crystal  symmetry  case  method  remark  result
KRhO$_{2}$  R$\bar{3}$m  F-for-O substitution ($\mathrm{F_{O}}$), at the chemical potential limit most favorable to the defect  ML-r²SCAN with HSE06 band edges  further charges may be stable  formation energy in the +1 charge state with the Fermi level at the valence band maximum 0.56 eV
MgSc$_{8}$Sb$_{3}$TeS$_{7}$  Pnc2  -  ML-r²SCAN+rVV10  -  elastic stiffness constant C$_{66}$ 44.3 GPa
Fe$_{6}$ZnGa$_{2}$  Fmmm  -  ML-r2SCAN meta-GGA  -  average interband ε₂ between 800 and 2500 nm 29.1
Tl$_{2}$Sn$_{3}$Cl$_{8}$  C2/m  -  ML-r²SCAN shifted to the HSE06 gap+SOC  -  n(589 nm) 2.17
Sr$_{2}$Ge$_{2}$P  P4/mbm  -  ML-r²SCAN+rVV10  -  elastic anisotropy index Aᵁ 0.77
La$_{2}$HfMgTaPd$_{3}$  Pmm2  -  ML-r2SCAN meta-GGA  -  Poisson ratio 0.370
In$_{3}$CrS$_{6}$  P$\bar{1}$  -  ML-r²SCAN+rVV10  -  maximum atomic magnetic moment μ$_{max}$ 2.79 Bohr magnetons
Ge$_{7}$Si$_{25}$  P1  As-for-Ge substitution ($\mathrm{As_{Ge}}$), at the chemical potential limit most favorable to the defect  ML-r²SCAN with HSE06 band edges  further charges may be stable  formation energy in the 0 charge state with the Fermi level at the valence band maximum 0.87 eV
La$_{24}$Al$_{5}$Ni$_{5}$Rh$_{2}$  P$\bar{6}$2m  -  ML-r2SCAN meta-GGA  -  bandwidth of spin-wave excitations 69 meV
cubic erbium pyrogermanate  -  -  ML-r2SCAN meta-GGA  -  widest gap in the phonon density of states 18 1/cm
Hf$_{2}$Ta$_{2}$Ti$_{20}$V$_{3}$W$_{3}$N$_{30}$  Cmm2  -  ML-r2SCAN meta-GGA  -  current spin polarisation P -11 %
LiHfMoAs$_{3}$O$_{13}$  P1  -  ML-r2SCAN meta-GGA  -  elastic anisotropy index Aᵁ 1.35
Dy$_{3}$Y$_{2}$Cd$_{5}$GaCu$_{2}$  Cmmm  -  ML-r2SCAN meta-GGA  -  intensity reflection coefficient at 633 nm 55.7 %
interface of In$_{0.5}$Al$_{0.1875}$Ga$_{0.3125}$P with Si, coherently strained to (001)-oriented Ge$_{0.875}$Sn$_{0.125}$  -  -  ML-HSE06+SOC  -  predicted E$_{g}$(Si) 0.368 eV
Sc$_{2}$Tl$_{3}$InHg$_{18}$Se$_{13}$  P4/mmm  -  ML-r2SCAN meta-GGA  -  ε′(633 nm) 12.3
Ba$_{3}$Rh$_{2}$Mg  P2$_{1}$/c  -  ML-r2SCAN meta-GGA  -  figure of merit ρλ along the optimal transport axis 40.8 ×10⁻¹⁶ Ω m²
YPdPtGe$_{2}$  I$\bar{4}$m2  -  ML-r2SCAN meta-GGA  -  elastic anisotropy index Aᵁ 0.90
Ca$_{2}$PdPt$_{2}$  C2/m  -  ML-r2SCAN meta-GGA  -  rms electron group velocity at E$_{F}$ 4.63 ×10⁵ m/s
V$_{6}$CoPd  Pm$\bar{3}$  -  ML-r2SCAN meta-GGA  -  K/G 2.02
LiAl4NiAu2Se8  P21  -  ML-r²SCAN shifted to the HSE06 gap  -  refractive index n$_{c}$ at 589 nm 2.69
Mg33AlNiPdO36  P4/mmm  -  ML-r²SCAN+U shifted to the HSE06 gap  -  direct optical absorption coefficient α at λ = 589 nm 0.0 per μm
YPdGa$_{3}$Ge  I4mm  -  ML-r2SCAN meta-GGA  -  imaginary part of the interband dielectric function at 0.75 eV 48.1
C$_{12}$H$_{16}$Gd$_{2}$O$_{12}$  P$\bar{1}$  -  ML-r²SCAN+SOC  -  valence-band linear Rashba/Dresselhaus spin-splitting coefficient 0.0000 eV Å
Si$_{8}$Sn$_{2}$Ge$_{12}$Mo$_{5}$Pt$_{3}$  P$\bar{4}$2m  -  ML-r2SCAN meta-GGA  -  imaginary part of the interband dielectric function at 1.25 eV 16.1